Learned estimates of DFT results for possibly hypothetical materials (not first-principles results).

Li6PdSn2 in I-4, (100) surface
functional: ML-r²SCAN
surface energy: 0.66 J/m2

MgAu2S2 in P41212
functional: ML-r2SCAN+rVV10
formation energy: -0.62 eV/atom

In0.375Ga0.625As/In0.125Al0.75Ga0.125As0.625Sb0.375 on InP(001)
functional: ML-HSE06 + spin-orbit coupling
remark: this method failed a lab check
hole barrier from the first layer into the second: 0.03 eV

Ge56 Ir16 Pd1 Pt7 in #121
functional: ML-r²SCAN
bulk modulus: 138 GPa

As4 Cd1 In4 S1 in #160, Mg_In
functional: ML-HSE
remark: further charges may be stable
transition level above valence band (0/-1): 0.03 eV

In₀.₆₈₇₅Ga₀.₃₁₂₅As/InAs₀.₃₁₂₅P₀.₆₈₇₅ on In₀.₅Al₀.₅As(001)
functional: ML-HSE06 + spin-orbit coupling
remark: this method failed a lab check
electron barrier from the first layer into the second: 0.26 eV

Au2 Mn1 O6 Zn1 in #14
functional: ML-r2SCAN+U and HSE06
static dielectric constant: 14.9

Cl4 Cr1 Na1 in #74
functional: ML-r2SCAN+U
mean electron effective mass: 2.9 m_e

Ga14 Nb2 Ni7 O11 Ti22 in #1, Ga–Ni antisite pair, charge: 0
functional: ML-r²SCAN
energy to exchange two nearby atoms: 0.78 eV

non-crystalline H₁₁Si₈₉ (1.807 g/cc)
functional: ML-r2SCAN+rVV10
remark: a learned potential made the glass
formation energy: 0.33 eV/atom

c-BN(100)/tetragonal CuGaSe₂(110)
functional: ML-r2SCAN+rVV10 with HSE06 band edges
valence offset (film less substrate): -1.42 eV

Ni1 Si3 in #47
functional: ML-r²SCAN
shear modulus: 66 GPa